Surrogate-model predictions

half-Heusler TmNiSb (110) on top of hexagonal SrCuAs (10-10) / surrogate r2SCAN+rVV10 / ideal work of separation 1.4 J/m²
Pm-3m VTc(100) on P63mc AlN(10-10) / surrogate r2SCAN+rVV10 (remark: this method failed a lab check: work of separation) / ideal work of separation 2.8 J/m²